formula; symmetry; system; method; remark; result
O₆Pr₃Y; P2₁/m, no. 11; Hᵢ defect; an ML model of the study of a defect (r2SCAN, against HSE06's band edges); further charges may be stable; defect formation energy E_f (EF at midgap, most favorable chemical potentials) 0.3 eV
1L-BiOBr supported on Ti(10-11); -; -; ML-r2SCAN+rVV10; -; work of adhesion W_adh for rigid separation 2.2 J m-2